Machine-learning estimates, not calculations

- RbTmS2(10-14) (R-3m) with a NiAl(110) (Pm-3m) overlayer: estimated r²SCAN+rVV10 (remark: this method failed a lab check: work of separation) W_sep 1 J m⁻²
- Cu3Au(111) on a TiSi-terminated Ti5Si3(10−11) (Mn5Si3 type) substrate: estimated r²SCAN+rVV10 (remark: this method has passed no lab check, and failed one on pairs that react) W_sep 3.1 J m⁻²
- ZrSe3(001) (P2_1/m) with a PrAlO3(01-12) (R-3c) overlayer: estimated r²SCAN+rVV10 W_sep 0.7 J m⁻²
- Pm-3m Ni3Si(110) on Fd-3m LiGa(111): estimated r²SCAN+rVV10 W_sep 2.7 J m⁻²
- Ga2Te5(100) (I4/m) with a Cu2HgSiSe4(010) (Pmn2_1) overlayer: estimated r²SCAN+rVV10 W_sep 0.3 J m⁻²
- ZnGeP2(100) (I-42d) with a Cu3TaS4(100) (P-43m) overlayer: estimated r²SCAN+rVV10 W_sep 0.9 J m⁻²
- Nb3Au(100) (Pm-3n) with a Hf3Ge(100) (P4_2/n) overlayer: estimated r²SCAN+rVV10 W_sep 4.5 J m⁻²
- CsAgO(100) (I4/m) with a Pt2Si(100) (I4/mmm) overlayer: estimated r²SCAN+rVV10 (remark: this method failed a lab check: work of separation) W_sep 1.4 J m⁻²
- TaAs2(10-1) (C2/m) with a NbB(001) (Cmcm) overlayer: estimated r²SCAN+rVV10 W_sep 2.7 J m⁻²
- Fm-3m Pt(111) on R-3m CuAlO2(01-12): estimated r²SCAN+rVV10 (remark: this method failed a lab check: work of separation) W_sep 1.4 J m⁻²
- Zr5Te6(10-11) (P-3m1) with a SrGa4(112) (I4/mmm) overlayer: estimated r²SCAN+rVV10 W_sep 0.8 J m⁻²
- Ge(111) (Fd-3m) with a Tc(10-10) (P6_3/mmc) overlayer: estimated r²SCAN+rVV10 (remark: this method failed a lab check: work of separation) W_sep 3 J m⁻²
- Pm-3m CoAl(110) on Fm-3m NiO(100): estimated r²SCAN+rVV10 (remark: this method failed a lab check: work of separation) W_sep 1.3 J m⁻²
- Cmc21 BaZnF4(110) on P3121 Te(10-10): estimated r²SCAN+rVV10 W_sep 0.3 J m⁻²
- R-3m KLaO2(0001) on Immm Sr2PdO3(001): estimated r²SCAN+rVV10 W_sep 0.3 J m⁻²
- TiB2(0001) (P6/mmm) with a LaPb3(111) (Pm-3m) overlayer: estimated r²SCAN+rVV10 W_sep 3.1 J m⁻²
- C2/m TaSb2(20-1) on R32 Ni3Se2(10-11): estimated r²SCAN+rVV10 W_sep 0.9 J m⁻²
- Fm-3m Rh(100) on Pbcn W2C(010): estimated r²SCAN+rVV10 W_sep 5.6 J m⁻²
- TbZn(111) (Pm-3m) with a Ta5Ge3(110) (I4/mcm) overlayer: estimated r²SCAN+rVV10 W_sep 3.3 J m⁻²
- KCl(110) (Fm-3m) with a CoGa3(100) (P4_2/mnm) overlayer: estimated r²SCAN+rVV10 (remark: this method failed a lab check: work of separation) W_sep 0.5 J m⁻²
- Mo3Te4(10-11) (R-3) with a Nb(110) (Im-3m) overlayer: estimated r²SCAN+rVV10 W_sep 2.2 J m⁻²
- Ta(110) on In2O3(0001) (corundum structure): estimated r²SCAN+rVV10 (remark: this method failed a lab check: a work of adhesion's change between two substrates) W_sep 3.6 J m⁻²
- Mg2NF(001) (I4_1/amd) with a ZrTe2(0001) (P-3m1) overlayer: estimated r²SCAN+rVV10 (remark: this method failed a lab check: work of separation) W_sep 0.4 J m⁻²
- Al2O3(01-12) (R-3c) with a Zn(0001) (P6_3/mmc) overlayer: estimated r²SCAN+rVV10 (remark: this method failed a lab check: work of separation) W_sep 0.7 J m⁻²